Crystal; Space group; Case; Method; Remark; ΔH_f (E_F = E_VBM + E_g/2) [eV]
triclinic CaGe2O5; -; La_{Ca} defect, under the most favorable growth conditions for the defect; ML-r2SCAN with HSE06 band edges; further charges may be stable; -0.54
P2Zn; #96; S_{P} defect, under the most favorable growth conditions for the defect; ML-r2SCAN with HSE06 band edges; further charges may be stable; 1.47